ML estimates (not first-principles results).

ML-r²SCAN run on YPd3Al2 in P63/mmc finished: visible transmittance T_vis at a film thickness of 10 nm = 48 %
ML-r²SCAN run on Rh5Pd10In3Al15 in Pmmm, no. 47 finished: visible transmittance T_vis at a film thickness of 10 nm = 39 %
ML-r²SCAN run on HfNbBi2 in P4mm finished: visible transmittance T_vis at a film thickness of 10 nm = 21 %
ML-r²SCAN+U run on NiGdSe3 in R-3c, no. 167 finished: visible transmittance T_vis at a film thickness of 10 nm = 43 %
ML-r²SCAN run on Mo5Ta7 in R3m, no. 160 finished: visible transmittance T_vis at a film thickness of 10 nm = 17 %
ML-r²SCAN run on YSiP2Ru in P3m1, no. 156 finished: visible transmittance T_vis at a film thickness of 10 nm = 30 %
ML-r²SCAN run on HfPd2Cu in Pmmn finished: visible transmittance T_vis at a film thickness of 10 nm = 24 %
ML-r²SCAN run on La2Au6Ge in P-3m1 finished: visible transmittance T_vis at a film thickness of 10 nm = 28 %
ML-r²SCAN run on Pd3Ir3Fe2Zr6 in P3m1, no. 156 finished: visible transmittance T_vis at a film thickness of 10 nm = 23 %
ML-r²SCAN run on Ag3Sn6Bi2Rh6Au3 in Pmn21 finished: visible transmittance T_vis at a film thickness of 10 nm = 25 %
ML-r²SCAN run on Ca2Ga2Si3Ni9P5 in P-42m, no. 111 finished: visible transmittance T_vis at a film thickness of 10 nm = 30 %
ML-r²SCAN+rVV10 run on BaSrSb2P2 in P-1 finished: visible transmittance T_vis at a film thickness of 10 nm = 45 %